Machine-learning estimates, not calculations

Q: What does ML-predicted hybrid DFT (HSE06) give for the (Cd_Ga + Hf_Ga) complex in wurtzite gallium mononitride in P63mc, #186 (remark: shallow levels aren't counted)?
A: The (0/1+) level relative to the valence band maximum is 0.07 eV.

Q: What does estimated hybrid DFT (HSE06) give for the (Mo_Zn + Li_i) complex in wurtzite zinc monoxide?
A: The E_bind (positive if bound) for Fermi energy at the valence band edge is -1.44 eV.

Q: What does ML-predicted hybrid DFT (HSE06) give for the (Al_Si + Li_i) complex in quartz (silicon(IV) oxide) in P3221, #154?
A: The E_bind (positive if bound) for (Al_Si–Li_i)⁰ from Al_Si¹⁻ + Li_i¹⁺ is 1.28 eV.

Task: estimate the estimated hybrid DFT (HSE06) result for the (Cl_i + Ni_i) complex in diamond cubic elemental silicon in Fd-3m, #227 (remark: shallow levels aren't counted).
Answer: (0/1+) level relative to the valence band maximum 1.02 eV

Q: What does surrogate hybrid DFT (HSE06) give for the (Ag_Hf + In_Hf) complex in monoclinic hafnium(IV) oxide in P21/c, #14 (remark: shallow levels aren't counted)?
A: The (1−/0) level's depth below the conduction band minimum is 4.84 eV.

Task: estimate the ML-estimated hybrid DFT (HSE06) result for the (Cd_Al + Cu_Al) complex in rhombohedral lanthanum aluminium oxide.
Answer: E_bind (positive if bound) for (Cd_Al–Cu_Al)²⁻ from Cd_Al¹⁻ + Cu_Al¹⁻ -0.03 eV

Task: estimate the estimated hybrid DFT (HSE06) result for the (Sb_Hf + Sc_Si) complex in hafnon (hafnium(IV) silicate).
Answer: E_bind (positive if bound) for neutral defects 4.63 eV

Q: What does ML-predicted hybrid DFT (HSE06) give for the (In_Ga + Li_Ga) complex in β-gallium sesquioxide in C2/m, #12 (remark: shallow levels aren't counted)?
A: The (0/1+) level relative to the valence band maximum is 1.05 eV.

Task: estimate the ML-estimated hybrid DFT (HSE06) result for N on As's site next to W on Ga's site in zinc-blende GaAs in F-43m.
Answer: E_bind (positive if bound) for (N_As–W_Ga)¹⁺ from N_As⁰ + W_Ga¹⁺ 0.48 eV

Q: What does ML-predicted hybrid DFT (HSE06) give for the (Sb_Si + V_C) complex in 3C-carborundum in F-43m, #216?
A: The E_bind (positive if bound) for (Sb_Si–V_C)¹⁺ from Sb_Si¹⁺ + V_C⁰ is 1.78 eV.

Task: estimate the ML-estimated DFT (r2SCAN) result for sulfur interstitial migration in ordered crystalline indium gallium zinc oxide (doubly negative).
Answer: migration barrier 1.13 eV

Q: What does estimated hybrid DFT (HSE06) give for the carbon–vacancy pair moving on the phosphorus sublattice in zinc-blende gallium monophosphide (net charge 0)?
A: The migration barrier is 2.71 eV.

Task: estimate the ML-hybrid DFT (HSE06) result for the (S_O + Cu_i) complex in baddeleyite (zirconium(IV) oxide).
Answer: E_bind (positive if bound) for (S_O–Cu_i)⁴⁺ from S_O²⁺ + Cu_i²⁺ -0.39 eV

Task: estimate the estimated hybrid DFT (HSE06) result for the (As_N + Ge_Al) complex in wurtzite aluminium nitride in P63mc, #186.
Answer: E_bind (positive if bound) for Fermi energy at mid-gap 0.43 eV

Q: What does ML-predicted hybrid DFT (HSE06) give for the (V_Al + V_Al) complex in zinc-blende aluminium arsenide (remark: shallow levels aren't counted)?
A: The acceptor ionization energy (1−/0) is 0.72 eV.

Q: What does surrogate hybrid DFT (HSE06) give for Si on Zr's site next to interstitial Mn in HfZrO4 in Pc (an ordered alloy) (remark: shallow levels aren't counted)?
A: The (1+/2+) level relative to the valence band maximum is 2.93 eV.

Q: What does surrogate hybrid DFT (HSE06) give for vanadium at a substitutional site adjacent to a monovacancy in diamond-cubic germanium (remark: shallow levels aren't counted)?
A: The (2−/1−) level's depth below the conduction band minimum is 0.28 eV.

Task: estimate the ML-estimated hybrid DFT (HSE06) result for interstitial F next to interstitial Li in BN in F-43m (remark: shallow levels aren't counted).
Answer: (1+/2+) level relative to the valence band maximum 0.27 eV

Task: estimate the surrogate hybrid DFT (HSE06) result for the (Ag_In + Mg_In) complex in bixbyite diindium trioxide in Ia-3, #206.
Answer: E_bind (positive if bound) for (Ag_In–Mg_In)⁰ from Ag_In⁰ + Mg_In⁰ 0.95 eV

Task: estimate the ML-hybrid DFT (HSE06) result for interstitial Cr next to interstitial Li in C in Fd-3m (remark: shallow levels aren't counted).
Answer: (0/1+) level relative to the valence band maximum 3.42 eV

Task: estimate the ML-estimated hybrid DFT (HSE06) result for the (B_Mg + Zn_Mg) complex in rock-salt magnesium monoxide.
Answer: E_bind (positive if bound) for (B_Mg–Zn_Mg)²⁻ from B_Mg¹⁻ + Zn_Mg¹⁻ 1.24 eV

Q: What does ML-hybrid DFT (HSE06) give for the (Sr_Al + O_i) complex in α-aluminum(III) oxide (remark: shallow levels aren't counted)?
A: The (1+/2+) level relative to the valence band maximum is 0.44 eV.

Task: estimate the ML-hybrid DFT (HSE06) result for the (In_Ti + Mg_Ti) complex in rutile (titanium(IV) oxide).
Answer: E_bind (positive if bound) for neutral defects 0.42 eV

Task: estimate the estimated hybrid DFT (HSE06) result for the (S_Sb + Ti_Ga) complex in cubic gallium(III) antimonide.
Answer: E_bind (positive if bound) for Fermi energy at the conduction band edge 0.68 eV